Neural-network predictions for known or invented materials.

Calculations on C18H14Co2 (Pc) with ML-hybrid DFT (HSE06) yield an estimated band gap Eg of 3.0 eV.

Calculations on orthorhombic MnV2Mg(013) (#71) with ML-r²SCAN+rVV10 yield a workfunction of 3.7 eV.

With ML-RPBE, we obtain for tetragonal ReFe3Ag4(211) (#123) a RPBE adsorption energy of H of -0.4 eV.

With ML-r²SCAN+rVV10 with HSE06 band edges, we obtain for cubic CaSe (100) on a cubic BaSnO3 (110) substrate, coincidence cell 2 a valence-band edge of CaSe above that of BaSnO3 of 2.5 eV.